According to ML-r²SCAN, Hf6ZnAl2 [P-62m] has an unscreened free-electron (Drude) plasma energy of 4.00 eV.

According to ML-r2SCAN+rVV10, Ba2GaTe2 [P4/mbm] has an unscreened free-electron (Drude) plasma energy of 1.86 eV.

At the ML-r²SCAN level, Ba2PdV6 [P-3m1] shows an unscreened free-electron (Drude) plasma energy of 2.03 eV.

According to ML-r²SCAN, Ca2Mg3Al4Cd3Ni3Sn [P4/mmm] has an unscreened free-electron (Drude) plasma energy of 4.75 eV.

According to ML-r²SCAN, Mg4RhPd [I422] has an unscreened free-electron (Drude) plasma energy of 5.16 eV.

According to ML-r²SCAN, Tb5CP3 [P6_3/mcm] has an unscreened free-electron (Drude) plasma energy of 2.28 eV.

At the ML-r²SCAN level, Y2RuRh [Fm-3m] shows an unscreened free-electron (Drude) plasma energy of 5.94 eV.

According to ML-r²SCAN, Zr2MnZn2Ag4 [P31m] has an unscreened free-electron (Drude) plasma energy of 2.93 eV.

At the ML-r²SCAN level, Co3InN [Pm-3m] shows an unscreened free-electron (Drude) plasma energy of 2.94 eV.

At the ML-r²SCAN level, Ni6SbAs [P4/mmm] shows an unscreened free-electron (Drude) plasma energy of 4.16 eV.

According to ML-r²SCAN, Sc6TiInAgRh4 [P4/mmm] has an unscreened free-electron (Drude) plasma energy of 3.27 eV.

According to ML-r2SCAN+rVV10, CaNiBi3 [Pmn21] has an unscreened free-electron (Drude) plasma energy of 3.67 eV.